Task: estimate the ML-HSE06 with spin–orbit coupling result for the In0.5Ga0.5P/In0.375Al0.625As0.5625Sb0.4375 heterojunction grown on AlSb(110) (remark: this method failed a lab check).
Answer: conduction band offset of the second layer with respect to the first layer 0.72 eV

Q: What does ML-HSE06 with spin–orbit coupling give for the GaAs/AlSb heterojunction grown on InP(001) (remark: this method failed a lab check)?
A: The conduction band offset of the second layer with respect to the first layer is 0.63 eV.

Task: estimate the ML-HSE06 with spin–orbit coupling result for the CdS0.75Te0.25/Hg0.5Zn0.5Te heterojunction grown on InP(001) (remark: this method failed a lab check).
Answer: conduction band offset of the second layer with respect to the first layer 0.37 eV

Task: estimate the ML-HSE06 with spin–orbit coupling result for the Hg0.25Mg0.75Te/Hg0.375Cd0.625Te heterojunction grown on CdTe(001) (remark: this method failed a lab check).
Answer: conduction band offset of the second layer with respect to the first layer -0.73 eV

Task: estimate the ML-HSE06 with spin–orbit coupling result for AlSb/Zn0.125Cd0.875Se on GaSb(110) (remark: this method failed a lab check).
Answer: conduction band offset of the second layer with respect to the first layer -1.26 eV

Q: What does ML-HSE06 with spin–orbit coupling give for the Al0.1875Ga0.8125As/In0.625Al0.375P heterojunction grown on InP(001) (remark: this method failed a lab check)?
A: The conduction band offset of the second layer with respect to the first layer is 0.42 eV.

Task: estimate the ML-HSE06 with spin–orbit coupling result for the Al0.125Ga0.875P0.625Sb0.375/InP heterojunction grown on GaAs(001) (remark: this method failed a lab check).
Answer: conduction band offset of the second layer with respect to the first layer -0.50 eV

Q: What does ML-HSE06 with spin–orbit coupling give for the Ga0.0625Al0.9375P/In0.1875Al0.375Ga0.4375P heterojunction grown on Al0.6875Ga0.3125As(001) (remark: this method failed a lab check)?
A: The conduction band offset of the second layer with respect to the first layer is 0.33 eV.

Q: What does ML-HSE06 with spin–orbit coupling give for the Al0.4375Ga0.5625Sb/In0.4375Al0.5625P0.625Sb0.375 heterojunction grown on GaAs0.125Sb0.875(001) (remark: this method failed a lab check)?
A: The conduction band offset of the second layer with respect to the first layer is -0.29 eV.

Q: What does ML-HSE06 with spin–orbit coupling give for Al0.5625Ga0.4375P0.25Sb0.75/Ge on Si0.59375Ge0.40625(001) (remark: this method failed a lab check)?
A: The conduction band offset of the second layer with respect to the first layer is 0.19 eV.

Task: estimate the ML-HSE06 with spin–orbit coupling result for GaP0.375Sb0.625/In0.0625Al0.9375As on AlAs0.6875Sb0.3125(001) (remark: this method failed a lab check).
Answer: conduction band offset of the second layer with respect to the first layer -0.16 eV

Task: estimate the ML-HSE06 with spin–orbit coupling result for AlSb/In0.6875Ga0.3125As0.5625Sb0.4375 on In0.125Al0.875Sb(110) (remark: this method failed a lab check).
Answer: conduction band offset of the second layer with respect to the first layer -1.34 eV